These calculated values have been blurred a little, so none is exact.

Modelling La on Zr's site next to N on O's site in HfZrO4 (Pc, an ordered alloy) with approximate r2SCAN meta-GGA, one finds that the lowest energy found relative to the nearest pair (charge -2, 4.62 Å apart) is about -0.44 eV.
Density functional theory with approximate HSE06 hybrid DFT puts the binding energy (positive if they attract) (B_Si(-1) + C_Si(-2) → B_Si–C_Si(-3)) for the boron-carbon pair (B_Si–C_Si) in β-Si3N4 at -0.9 eV.
Going by approximate r²SCAN+rVV10, the work of separation for Pm-3m TbMg(100) on a P4/mmm titanium aluminide (001) substrate should be 2.5 J/m².
Question: For I-42d AgGaTe2(110) on R3m GeTe(11-20), what is the conduction offset (film less substrate) in approximate r²SCAN+rVV10 with HSE06 band edges? Answer: about -0.09 eV.
